{"formula": "Pt2Cu2Al", "sg": "P4/mbm", "xc": "ML-DFT-r2SCAN", "highest plasma frequency ωp in any direction [eV]": 6.58}
{"formula": "Ca4Mg3Au", "sg": "P4/mmm", "xc": "ML-DFT-r2SCAN", "highest plasma frequency ωp in any direction [eV]": 5.30}
{"formula": "Hf8Ni45Pd24", "sg": "P1", "xc": "ML-DFT-r2SCAN", "highest plasma frequency ωp in any direction [eV]": 2.81}
{"formula": "Mn7Mo7Pt43Pb2", "sg": "P4/mmm", "xc": "ML-DFT-r2SCAN", "highest plasma frequency ωp in any direction [eV]": 3.18}
{"formula": "BaPtCuGe2", "sg": "P4/nmm", "xc": "ML-DFT-r2SCAN", "highest plasma frequency ωp in any direction [eV]": 5.19}
{"formula": "Bi10Rh3Se8", "sg": "P2/c", "xc": "ML-DFT-r2SCAN", "highest plasma frequency ωp in any direction [eV]": 2.39}
{"formula": "Ti4AlN2Sb", "sg": "P-6m2", "xc": "ML-DFT-r2SCAN", "highest plasma frequency ωp in any direction [eV]": 4.77}
{"formula": "Zr5Sn3B", "sg": "P63/mcm", "xc": "ML-DFT-r2SCAN", "highest plasma frequency ωp in any direction [eV]": 3.68}
{"formula": "Ag5Si2Al2", "sg": "C2/m", "xc": "ML-DFT-r2SCAN", "highest plasma frequency ωp in any direction [eV]": 5.70}
{"formula": "Ca3LaPr6Zn2Si", "sg": "Pmm2", "xc": "ML-DFT-r2SCAN", "highest plasma frequency ωp in any direction [eV]": 2.01}
{"formula": "TaPt2", "sg": "Cmcm", "xc": "ML-DFT-r2SCAN", "highest plasma frequency ωp in any direction [eV]": 4.88}
{"formula": "SrYAu2In4", "sg": "Amm2", "xc": "ML-DFT-r2SCAN", "highest plasma frequency ωp in any direction [eV]": 3.85}
{"formula": "Ti2PtSi2", "sg": "P4/mbm", "xc": "ML-DFT-r2SCAN", "highest plasma frequency ωp in any direction [eV]": 2.06}
{"formula": "Sc3VAl8", "sg": "R3m", "xc": "ML-DFT-r2SCAN", "highest plasma frequency ωp in any direction [eV]": 2.57}
{"formula": "Mg6ZnGa2", "sg": "C2/m", "xc": "ML-DFT-r2SCAN", "highest plasma frequency ωp in any direction [eV]": 7.44}
{"formula": "Y8Ag2In", "sg": "Pbcm", "xc": "ML-DFT-r2SCAN", "highest plasma frequency ωp in any direction [eV]": 1.70}
{"formula": "Ca4SiBiN", "sg": "Cmcm", "xc": "ML-r²SCAN+rVV10", "highest plasma frequency ωp in any direction [eV]": 1.33}
{"formula": "TiFeIn5", "sg": "P4/mmm", "xc": "ML-DFT-r2SCAN", "highest plasma frequency ωp in any direction [eV]": 3.16}
{"formula": "Sc2Ni12As7", "sg": "P-6", "xc": "ML-DFT-r2SCAN", "highest plasma frequency ωp in any direction [eV]": 2.83}
{"formula": "Ba5Ru19P12", "sg": "P-62m", "xc": "ML-DFT-r2SCAN", "highest plasma frequency ωp in any direction [eV]": 3.01}
{"formula": "Sr2CaReS6", "sg": "P63/mmc", "xc": "ML-DFT-r2SCAN", "highest plasma frequency ωp in any direction [eV]": 1.13}
{"formula": "CoPdRh2O6", "sg": "Cmmm", "xc": "ML-r²SCAN+U", "highest plasma frequency ωp in any direction [eV]": 2.24}
{"formula": "TiAl12In3Ga3Sn6", "sg": "Fmm2", "xc": "ML-DFT-r2SCAN", "highest plasma frequency ωp in any direction [eV]": 5.00}
{"formula": "Zr2Zn5Ni5", "sg": "Pm", "xc": "ML-DFT-r2SCAN", "highest plasma frequency ωp in any direction [eV]": 3.82}